Calculated results with some random noise added

approximate HSE06 gives the nearest-neighbour configuration of a single Si atom replacing Hf and F on the O sublattice in polar orthorhombic HfO2 a ε(+1/-1) referenced to the valence band edge of 4.48 eV.
approximate HSE06 gives the first-neighbour pair formed by the S_C substitutional defect and the H interstitial in 4H-SiC (space group P63mc) (remark: S_C–H_i(+3) is lower with its parts further apart) an energy lowering upon pairing, S_C(+2) + H_i(+1) → S_C–H_i(+3) of -0.81 eV.
approximate HSE06 gives phosphorus substituting for silicon beside bismuth replacing a silicon atom in diamond cubic Si (space group Fd-3m) a binding energy of the complex formed via Bi_Si(0) + P_Si(+1) → Bi_Si–P_Si(+1) of -0.1 eV.